# Surrogate-model predictions for real and hypothetical materials (not first-principles results)

With ML-HSE06, we obtain for NbLuS4 (C2/m) an estimated electronic band gap Eg with SOC included of 0.9 eV. Calculations on HfPdFe (I4mm) with ML-r²SCAN yield an estimated electronic band gap Eg with SOC included of 0.0 eV. Calculations on CaSc₂Ni₂TeO₈ (P2₁) with ML-r2SCAN+U yield an estimated electronic band gap Eg with SOC included of 2.3 eV. With ML-HSE06, we obtain for CdSnB2S3O3 (P1) an estimated electronic band gap Eg with SOC included of 2.8 eV. Calculations on Y₂ZnPtO₆ (P2₁/c) with ML-HSE06 yield an estimated electronic band gap Eg with SOC included of 3.5 eV. With ML-HSE06, we obtain for CaMgSnO4 (Imma) an estimated electronic band gap Eg with SOC included of 4.2 eV. Calculations on CaPt₂Ge₂ (I4/mmm) with ML-r²SCAN yield an estimated electronic band gap Eg with SOC included of 0.0 eV. Calculations on ZnAg₄Te₃Pb₃Se₄ (Cmc2₁) with ML-r2SCAN+rVV10 yield an estimated electronic band gap Eg with SOC included of 0.0 eV. With ML-HSE06, we obtain for Ge10H24Br6Ga2P2 (P-1) an estimated electronic band gap Eg with SOC included of 3.9 eV. Calculations on Ca₂AlF₈ (C2/m) with ML-HSE06 yield an estimated electronic band gap Eg with SOC included of 2.1 eV. With ML-HSE06, we obtain for C₁₆H₁₂CoN₂O₄ (Cc) an estimated electronic band gap Eg with SOC included of 3.1 eV. With ML-r²SCAN, we obtain for Co₂Pd₅Pt₅ (C2/m) an estimated electronic band gap Eg with SOC included of 0.0 eV. With ML-r2SCAN+rVV10, we obtain for Sr₂Bi₄Sb (I4/mmm) an estimated electronic band gap Eg with SOC included of 0.0 eV. Calculations on SmPtP (P-6m2) with ML-r²SCAN (remark: 4f levels left out) yield an estimated electronic band gap Eg with SOC included of 0.0 eV. With ML-HSE06, we obtain for Hf₂₄SnSi₇O₆₄ (P4̄2m) an estimated electronic band gap Eg with SOC included of 5.9 eV. Calculations on Si₃Se₂S₄ (Fdd2) with ML-r2SCAN+rVV10 yield an estimated electronic band gap Eg with SOC included of 2.9 eV.